Task: estimate the ML-r2SCAN+rVV10 result for BaLaScInAs$_2$ (#139).
Answer: absorption of a small sphere in water (400 to 700 nm) 14.2 μm²/μm³

Q: What does ML-DFT (r2SCAN) give for Ti6CMn (R-3m, #166)?
A: The absorption of a small sphere in water (400 to 700 nm) is 12.4 μm²/μm³.